Values estimated by a neural network for real and hypothetical materials:

When CuRhLa4 (#140) is calculated with ML-r²SCAN, the absorptive part of the interband relative permittivity at 0.75 eV is 67.